ML estimates (not first-principles results)

ML-DFT (r2SCAN) predicts that orthorhombic BaDySn₂S₆ (Pmc2₁, orthorhombic) has a splitting between the lowest and second-lowest conduction bands of 0.29 eV.

ML-DFT (r2SCAN) predicts that monoclinic YHf₅VNi₂N₇O₅ (P2₁/m, monoclinic) has an effective mass of the electron polaron of 2.72 m_0.

ML-DFT (r2SCAN) predicts that orthorhombic Mn₃Tl₅ (Cmcm, orthorhombic) has an elastic tensor component C44 of 14.2 GPa.

ML-DFT (r2SCAN) gives a (010)-oriented orthorhombic BeTi₂O₅ surface (Pmmn, orthorhombic) (from the bulk band edges) an EA of 4.58 eV.